Surrogate-model predictions

1. monoclinic HfO2, Be on Hf's site next to Zr on Hf's site: ML-predicted HSE06 fixed-charge binding energy (q = 0) 0.14 eV
2. 4H-SiC, Cl atom occupying a C site paired with F in place of one C atom: ML-HSE06 binding energy at E_F = the valence band's top -2.36 eV